crystal	symmetry	system	functional	remark	transition level above valence band (+1/0) [eV]
stannite-type GaZn$_2$CuS$_4$	-	substitutional Al on the Zn site	ML-HSE06 hybrid DFT	further charges may be stable	2.61
HgP$_2$	No. 96	substitutional S on the P site	ML-r2SCAN with HSE06 band edges	further charges may be stable	1.39
Cd$_3$TiCa$_7$Te$_9$O$_3$	No. 123	Ti antisite on the Ca site	ML-HSE06 hybrid DFT	further charges may be stable	0.75
WRb$_2$O$_4$	No. 12	substitutional Co on the W site	ML-r2SCAN with HSE06 band edges	further charges may be stable	1.30
NbS$_3$	No. 2	substitutional B on the S site	ML-HSE06 hybrid DFT	further charges may be stable	0.51
Nb$_4$SnBa$_6$O$_{18}$	No. 166	missing O atom	ML-DD-RSH-CAM	further charges may be stable	4.87
Sn$_2$PtRuTa$_2$	No. 122	substitutional Sb on the Sn site	ML-HSE06 hybrid DFT	further charges may be stable	1.38
Al$_3$AgP$_2$Se$_2$	No. 115	Al antisite on the Ag site	ML-HSE06 hybrid DFT	further charges may be stable	1.70